# Neural-network predictions for known or invented materials (not calculations)

At the ML-r2SCAN with HSE06 band edges level, the 6H-SiC(0001)–TaAl₃ interface (remark: this method failed a lab check) shows a Schottky barrier to the conduction band of 1.2 eV.